Surrogate-model predictions

## cubic MgPd(100)/hexagonal YGa<sub>2</sub>(10-11) interface
ML-r²SCAN+rVV10 results
separation work: 2.89 J m⁻²

## orthorhombic Cu<sub>2</sub>GeTe<sub>3</sub>(121)/orthorhombic SiS<sub>2</sub>(100) interface
ML-r²SCAN+rVV10 results
remark: this method failed a lab check: work of separation
separation work: 0.17 J m⁻²

## Fm-3m Pb(100) on Pnma BaBr2(100)
ML-r²SCAN+rVV10 results
remark: this method failed a lab check: work of separation
separation work: 0.3 J m⁻²

## cubic GaP(110)/orthorhombic La<sub>2</sub>TiO<sub>5</sub>(001) interface
ML-r²SCAN+rVV10 results
separation work: 1.48 J m⁻²

## tetragonal TaMoN(001)/cubic GaSb(110) interface
ML-r²SCAN+rVV10 results
remark: this method failed a lab check: work of separation
separation work: 0.93 J m⁻²

## Sr(111) on MgO(110) (rock salt structure)
ML-r²SCAN+rVV10 results
remark: this method failed a lab check: a work of adhesion's change between two substrates
ideal work of separation (W<sub>sep</sub>): 1.48 J m⁻²

## rhombohedral KTbS<sub>2</sub>(10-14)/cubic AgCl(110) interface
ML-r²SCAN+rVV10 results
separation work: 0.94 J m⁻²

## β′-TaRu(101)/monoclinic La<sub>2</sub>Si<sub>2</sub>O<sub>7</sub>(011) interface
ML-r²SCAN+rVV10 results
remark: this method failed a lab check: work of separation
separation work: 1.54 J m⁻²

## cubic CsPbCl<sub>3</sub>(100)/orthorhombic FeP<sub>2</sub>(101) interface
ML-r²SCAN+rVV10 results
separation work: 0.64 J m⁻²

## cubic SrMg(111)/monoclinic MnPS<sub>3</sub>(001) interface
ML-r²SCAN+rVV10 results
remark: this method failed a lab check: work of separation
separation work: 1.14 J m⁻²

## Fm-3m LiBr(110) on P-62m NaO(10-10)
ML-r²SCAN+rVV10 results
separation work: 0.85 J m⁻²

## P-3m1 Ti2O(10-10) on Cm AlGa3N4(010) [wurtzite (11-20)]
ML-r²SCAN+rVV10 results
remark: this method failed a lab check: work of separation
separation work: 3.48 J m⁻²

## P63/mmc Lu(10-10) on R-3m Sr2NI(0001)
ML-r²SCAN+rVV10 results
remark: this method failed a lab check: work of separation
separation work: 0.6 J m⁻²

## cubic YSe(100)/tetragonal Si<sub>3</sub>Ge(110) [diamond structure (100)] interface
ML-r²SCAN+rVV10 results
remark: this method failed a lab check: work of separation
separation work: 1.7 J m⁻²

## Fm-3m NbC(100) on Fm-3m Pt(100)
ML-r²SCAN+rVV10 results
separation work: 3.42 J m⁻²

## bcc V(110)/cubic Ba<sub>3</sub>SnO(100) interface
ML-r²SCAN+rVV10 results
separation work: 2.03 J m⁻²

## orthorhombic TiSi(001)/monoclinic Ta<sub>2</sub>O<sub>5</sub>(100) interface
ML-r²SCAN+rVV10 results
remark: this method failed a lab check: work of separation
separation work: 1.15 J m⁻²

## fcc Ag(100)/rock-salt CdO(100) interface
ML-r²SCAN+rVV10 results
remark: this method failed a lab check: work of separation
separation work: 1.22 J m⁻²

## fcc Ni(111)/B2 TiRe(111) interface
ML-r²SCAN+rVV10 results
separation work: 4.75 J m⁻²

## film of Be(0001) on TiO2-terminated BaTiO<sub>3</sub>(001)
ML-r²SCAN+rVV10 results
remark: this method failed a lab check: a work of adhesion's change between two substrates
ideal work of separation (W<sub>sep</sub>): 1.31 J m⁻²

## Ibam V6Si5(010) on Fd-3m YIr2(100)
ML-r²SCAN+rVV10 results
separation work: 4.29 J m⁻²

## fcc Ag(100)/C15 ZrW<sub>2</sub>(111) interface
ML-r²SCAN+rVV10 results
separation work: 3.15 J m⁻²

## rhombohedral KPrS<sub>2</sub>(10-14)/trigonal BaMg<sub>2</sub>Bi<sub>2</sub>(0001) interface
ML-r²SCAN+rVV10 results
separation work: 0.66 J m⁻²

## rhombohedral RbTbSe<sub>2</sub>(10-11)/orthorhombic MgGeN<sub>2</sub>(100) interface
ML-r²SCAN+rVV10 results
separation work: 0.67 J m⁻²